Machine-learning estimates, not calculations

Mg<sub>2</sub>Sn(110) on a NaErS<sub>2</sub>(10-14) substrate by ML-estimated r²SCAN+rVV10 -> separation work 0.64 J/m^2